{"formula": "rhombohedral CoSc(BO3)2", "sg": "#148", "xc": "ML-r²SCAN+U", "DOS effective mass m*_DOS (holes) [m₀]": 7.6}